Q: What does ML-r2SCAN+rVV10 give for amorphous B45La42Si13 oxynitride with 35% N (remark: a learned potential made the glass)?
A: The formation energy is -2.52 eV/atom.

Task: estimate the ML-r2SCAN+rVV10 result for non-crystalline Ge20Te6Se74 (remark: a learned potential made the glass).
Answer: formation energy -0.09 eV/atom

Q: What does ML-r2SCAN+rVV10 give for non-crystalline (Ta2O5)0.493(GeO2)0.269(TiO2)0.239 (remark: a learned potential made the glass)?
A: The formation energy is -2.85 eV/atom.

Task: estimate the ML-DFT (r2SCAN) result for amorphous Cu33Fe20B37Ta10 (remark: a learned potential made the glass).
Answer: formation energy 0.01 eV/atom

Q: What does ML-r2SCAN+rVV10 give for amorphous Hf37W29Nb27Si7 oxide (remark: a learned potential made the glass)?
A: The formation energy is -2.91 eV/atom.

Q: What does ML-DFT (r2SCAN) give for non-crystalline Nb15Co13Si72 (remark: a learned potential made the glass)?
A: The formation energy is 0.00 eV/atom.

Task: estimate the ML-r2SCAN+rVV10 result for non-crystalline Ga39Te35Se26 (remark: a learned potential made the glass).
Answer: formation energy -0.38 eV/atom

Q: What does ML-r2SCAN+rVV10 give for non-crystalline (B2O3)0.322(ZnO)0.534(Al2O3)0.048(MgO)0.096 (remark: a learned potential made the glass)?
A: The formation energy is -2.29 eV/atom.

Q: What does ML-r2SCAN+rVV10 give for non-crystalline Al37Te22Se41 (remark: a learned potential made the glass)?
A: The formation energy is -0.65 eV/atom.

Task: estimate the ML-r2SCAN+rVV10 result for amorphous Al54Ti37Ta9 oxide (remark: a learned potential made the glass).
Answer: formation energy -3.23 eV/atom

Task: estimate the ML-DFT (r2SCAN) result for a-Fe75Co10B15 (remark: a learned potential made the glass).
Answer: formation energy 0.05 eV/atom

Task: estimate the ML-r2SCAN+rVV10 result for amorphous In26.8Sn9.8Si1.1O62.2 (remark: a learned potential made the glass).
Answer: formation energy -1.81 eV/atom

Task: estimate the ML-r2SCAN+rVV10 result for non-crystalline (SiO2)0.675(K2O)0.252(P2O5)0.073 (remark: a learned potential made the glass).
Answer: formation energy -2.74 eV/atom

Q: What does ML-r2SCAN+rVV10 give for amorphous Si51Ca49 oxynitride with 31% N (remark: a learned potential made the glass)?
A: The formation energy is -2.61 eV/atom.

Task: estimate the ML-r2SCAN+rVV10 result for non-crystalline P21Te79 (remark: a learned potential made the glass).
Answer: formation energy 0.16 eV/atom

Task: estimate the ML-r2SCAN+rVV10 result for non-crystalline (SiO2)0.84(Al2O3)0.064(ZnO)0.096 (remark: a learned potential made the glass).
Answer: formation energy -2.89 eV/atom

Task: estimate the ML-r2SCAN+rVV10 result for non-crystalline (TiO2)0.685(Ta2O5)0.105(ZrO2)0.21 (remark: a learned potential made the glass).
Answer: formation energy -3.31 eV/atom

Q: What does ML-r2SCAN+rVV10 give for non-crystalline Hf0.9Zr0.1O0.878N0.748 (remark: a learned potential made the glass)?
A: The formation energy is -2.77 eV/atom.

Task: estimate the ML-r2SCAN+rVV10 result for non-crystalline (SiO2)0.685(B2O3)0.087(CaO)0.185(TiO2)0.043 (remark: a learned potential made the glass).
Answer: formation energy -2.98 eV/atom

Q: What does ML-r2SCAN+rVV10 give for amorphous La53Ni23Hf15Nb9 oxide (remark: a learned potential made the glass)?
A: The formation energy is -3.34 eV/atom.

Task: estimate the ML-r2SCAN+rVV10 result for non-crystalline (ZnO)0.386(SnO2)0.284(Sc2O3)0.136(ZrO2)0.193 (remark: a learned potential made the glass).
Answer: formation energy -2.57 eV/atom

Task: estimate the ML-r2SCAN+rVV10 result for non-crystalline (SiO2)0.76(GeO2)0.24 (remark: a learned potential made the glass).
Answer: formation energy -2.66 eV/atom

Q: What does ML-r2SCAN+rVV10 give for non-crystalline (Al2O3)0.613(TiO2)0.319(Ta2O5)0.067 (remark: a learned potential made the glass)?
A: The formation energy is -3.23 eV/atom.

Q: What does ML-r2SCAN+rVV10 give for non-crystalline (In2O3)0.562(SnO2)0.344(GeO2)0.094 (remark: a learned potential made the glass)?
A: The formation energy is -1.77 eV/atom.

Q: What does ML-r2SCAN+rVV10 give for non-crystalline Ge38Si5Se57 (remark: a learned potential made the glass)?
A: The formation energy is -0.19 eV/atom.

Q: What does ML-r2SCAN+rVV10 give for non-crystalline Ge3Te53S44 (remark: a learned potential made the glass)?
A: The formation energy is 0.10 eV/atom.

Task: estimate the ML-r2SCAN+rVV10 result for non-crystalline (SiO2)0.47(HfO2)0.38(MgO)0.15 (remark: a learned potential made the glass).
Answer: formation energy -3.25 eV/atom

Q: What does ML-DFT (r2SCAN) give for a-Ni90Y10 (at.%) (remark: a learned potential made the glass)?
A: The formation energy is -0.02 eV/atom.

Q: What does ML-r2SCAN+rVV10 give for non-crystalline (SnO2)0.817(Nb2O5)0.071(Ga2O3)0.059(Ta2O5)0.053 (remark: a learned potential made the glass)?
A: The formation energy is -2.03 eV/atom.

Q: What does ML-r2SCAN+rVV10 give for non-crystalline C86H14 (at.%, density 1.898 g/cm³) (remark: a learned potential made the glass)?
A: The formation energy is 0.44 eV/atom.

Q: What does ML-DFT (r2SCAN) give for non-crystalline Fe45Ni5P50 (remark: a learned potential made the glass)?
A: The formation energy is -0.17 eV/atom.

Task: estimate the ML-r2SCAN+rVV10 result for non-crystalline Al41C59 (density 2.855 g/cm³) (remark: a learned potential made the glass).
Answer: formation energy 0.27 eV/atom